Estimated by a model fitted to DFT

I4/mmm K2HgO2(001) on P42/mnm GeO2(100)
functional: ML-estimated r2SCAN+rVV10
work of separation: 0.33 J/m²

IrSi(011) [Pnma] on top of Y₃Ge₅(010) [Fdd2]
functional: ML-estimated r2SCAN+rVV10
work of separation: 2.22 J/m²